Estimates from a network trained on simulations for known or invented materials (not simulated directly).

ML-r²SCAN gives amorphous SiO2/HfO2 with an oxide layer of 75% P and 25% B (remark: a learned potential made the glass; this method failed a lab check; the HfO2 is largely crystalline) a Vt shift of -0.428 V.